Surrogate-model predictions

Task: estimate the ML-estimated r²SCAN+rVV10 result for Ni (111)/corundum-type Ga2O3 (11−20) (remark: this method failed a lab check: a work of adhesion's change between two substrates).
Answer: work of separation 1.59 J/m²